Machine-learning estimates for known or invented materials (not first-principles results):

When a-Se28Si14Te58 is calculated with ML-r2SCAN+rVV10 (remark: a learned potential made the glass), the ρ is 4.81 g cm⁻³.
When a-Al0.52Hf0.4Ta0.08O1.78 is calculated with ML-r2SCAN+rVV10 (remark: a learned potential made the glass), the ρ is 6.64 g cm⁻³.
We ran ML-r2SCAN+rVV10 on a-Al0.64Si0.28B0.08OxNy (N/(N+O) = 0.38) (remark: a learned potential made the glass) and found that its ρ is 2.94 g cm⁻³.
When amorphous Bi54Nb34Al12 oxynitride with 41% N is calculated with ML-r2SCAN+rVV10 (remark: a learned potential made the glass), the ρ is 6.81 g cm⁻³.
When a-Al0.51Si0.25Ge0.2Sr0.04O1.705 is calculated with ML-r2SCAN+rVV10 (remark: a learned potential made the glass), the ρ is 3.20 g cm⁻³.
We ran ML-r2SCAN+rVV10 on amorphous Zr43Si33Ti24 oxide (remark: a learned potential made the glass) and found that its ρ is 3.99 g cm⁻³.
We ran ML-r2SCAN+rVV10 on a-Hf0.68Al0.32O1.84 (remark: a learned potential made the glass) and found that its ρ is 7.94 g cm⁻³.
We ran ML-r2SCAN+rVV10 on a-S42Se47Sn11 (remark: a learned potential made the glass) and found that its ρ is 3.54 g cm⁻³.
We ran ML-DFT-r2SCAN on amorphous Y39B55W6 (remark: a learned potential made the glass) and found that its ρ is 5.28 g cm⁻³.
We ran ML-r2SCAN+rVV10 on a-Ta0.65W0.35O2.675 (remark: a learned potential made the glass) and found that its ρ is 6.56 g cm⁻³.
When a-B85Nb8Zr7 is calculated with ML-DFT-r2SCAN (remark: a learned potential made the glass), the ρ is 5.46 g cm⁻³.
When a-Ge14S12Sb18Se56 is calculated with ML-r2SCAN+rVV10 (remark: a learned potential made the glass), the ρ is 4.43 g cm⁻³.